# Output of a DFT surrogate for real and hypothetical materials (not first-principles results)

Compound & Space group & Case & Functional & Remark & Transition level above valence band (+1/0) [eV] \\
\hline
Pd$_3$P$_2$S$_8$ (palladium thiophosphate) & P-3m1 & I$_\text{S}$ & ML-HSE & further charges may be stable & 1.93 \\